The ML-estimated E_g associated with LiGaSb$_{2}$ is 0.20 eV.